Learned estimates of DFT results (not first-principles results):

the interface of Zn<sub>x</sub>Cd<sub>1−x</sub>Se (x = 0.4375) with In<sub>x</sub>Ga<sub>1−x</sub>As (x = 0.1875) on InP(110) was studied in ML-HSE06 + spin-orbit coupling (remark: this method failed a lab check), where its E<sub>v</sub>(Zn<sub>0.4375</sub>Cd<sub>0.5625</sub>Se) - E<sub>v</sub>(In<sub>0.1875</sub>Ga<sub>0.8125</sub>As) equals -0.9 eV.

the interface of Si<sub>0.5</sub>Ge<sub>0.40625</sub>Sn<sub>0.09375</sub> with Si<sub>1−x</sub>Ge<sub>x</sub> (x = 0.3125) on Ge(110) was studied in ML-HSE06 + spin-orbit coupling (remark: this method failed a lab check), where its E<sub>v</sub>(Si<sub>0.5</sub>Ge<sub>0.40625</sub>Sn<sub>0.09375</sub>) - E<sub>v</sub>(Si<sub>0.6875</sub>Ge<sub>0.3125</sub>) equals 0.2 eV.

Within ML-HSE06 + spin-orbit coupling, the interface of AlP<sub>1−x</sub>Sb<sub>x</sub> (x = 0.9375) with In<sub>x</sub>Al<sub>1−x</sub>As (x = 0.8125) on AlP(001) (remark: this method failed a lab check) is found to have an E<sub>v</sub>(AlP<sub>0.0625</sub>Sb<sub>0.9375</sub>) - E<sub>v</sub>(In<sub>0.8125</sub>Al<sub>0.1875</sub>As) of 0.5 eV.

Within ML-HSE06 + spin-orbit coupling, the interface of In<sub>x</sub>Al<sub>1−x</sub>P (x = 0.8125) with Si<sub>1−x</sub>Ge<sub>x</sub> (x = 0.65625) on In<sub>0.6875</sub>Al<sub>0.3125</sub>P(110) (remark: this method failed a lab check) is found to have an E<sub>v</sub>(In<sub>0.8125</sub>Al<sub>0.1875</sub>P) - E<sub>v</sub>(Si<sub>0.34375</sub>Ge<sub>0.65625</sub>) of -0.9 eV.

Within ML-HSE06 + spin-orbit coupling, the interface of In<sub>0.1875</sub>Al<sub>0.0625</sub>Ga<sub>0.75</sub>N with Al<sub>x</sub>Ga<sub>1−x</sub>N (x = 0.1875) on In<sub>0.25</sub>Ga<sub>0.75</sub>N(0001) (remark: this method failed a lab check) is found to have an E<sub>v</sub>(In<sub>0.1875</sub>Al<sub>0.0625</sub>Ga<sub>0.75</sub>N) - E<sub>v</sub>(Al<sub>0.1875</sub>Ga<sub>0.8125</sub>N) of 0.1 eV.

Al0.0625Ga0.9375Sb/Al0.25Ga0.75As0.375P0.625 on GaSb(001) was studied in ML-HSE06 + spin-orbit coupling (remark: this method failed a lab check), where its E<sub>v</sub>(Al<sub>0.0625</sub>Ga<sub>0.9375</sub>Sb) - E<sub>v</sub>(Al<sub>0.25</sub>Ga<sub>0.75</sub>As<sub>0.375</sub>P<sub>0.625</sub>) equals 0.4 eV.

Within ML-HSE06 + spin-orbit coupling, the interface of In<sub>0.1875</sub>Ga<sub>0.8125</sub>As<sub>0.3125</sub>Sb<sub>0.6875</sub> with Al<sub>0.125</sub>Ga<sub>0.875</sub>As<sub>0.25</sub>P<sub>0.5</sub>Sb<sub>0.25</sub> on Si(110) (remark: this method failed a lab check) is found to have an E<sub>v</sub>(In<sub>0.1875</sub>Ga<sub>0.8125</sub>As<sub>0.3125</sub>Sb<sub>0.6875</sub>) - E<sub>v</sub>(Al<sub>0.125</sub>Ga<sub>0.875</sub>As<sub>0.25</sub>P<sub>0.5</sub>Sb<sub>0.25</sub>) of 0.9 eV.

Within ML-HSE06 + spin-orbit coupling, the interface of In<sub>x</sub>Ga<sub>1−x</sub>Sb (x = 0.25) with In<sub>x</sub>Ga<sub>1−x</sub>Sb (x = 0.375) on InAs(001) (remark: this method failed a lab check) is found to have an E<sub>v</sub>(In<sub>0.25</sub>Ga<sub>0.75</sub>Sb) - E<sub>v</sub>(In<sub>0.375</sub>Ga<sub>0.625</sub>Sb) of 0.0 eV.